The room-temperature ML-estimated c lattice parameter of Os2LiSr3O9 (P63/mmc, No. 194) is 26.1 Å.
Ge2CS has an ML-estimated Young's modulus of 117 GPa.
The ML-estimated volume per atom of FeH7C2AsO8 is 10.00 Å³ (room temperature).
Cu3Sb6S10Ir: ML-estimated band gap = 0.91 eV
The ML-estimated energy gap of Ca3BPSe7 is usually quoted as 2.64 eV.
By comparison, the ML-estimated shear modulus of Sc7C8 is 80 GPa.
The room-temperature ML-estimated bulk modulus in CeNiO3 is 180 GPa.
The ML-estimated lattice constant of Mn2PrSrO6 [P4/mmm, No. 123] is 3.759 angstroms.
A: V6PbS8 has an ML-estimated fundamental gap of 0.84 eV.
Among its properties, Rb3Te4 has an ML-estimated band gap of 0.57 eV.
Hf2NaK3O6 features an ML-estimated fundamental gap of 5.1 eV.
InSmS3 [Pnma, No. 62] shows an ML-estimated bulk modulus of around 92 gigapascals.
So the ML-estimated lattice parameter c of PdRb2Cl4 (P4/mmm, No. 123) is 3.95 Å.
ML-estimated band gap of Li0.94Na0.06AuI4 is 1.08 eV at RT.
Take the ML-estimated electrical resistivity of GdAl1.04Si0.96 to be 200 μΩ-cm.
ML-estimated Debye temperature (Co3Ti5): 470 K